1. La2ZnO4 (Cmce), neutral O vacancy: ML-r²SCAN change in net spin moment caused by a single vacancy 0.00 μB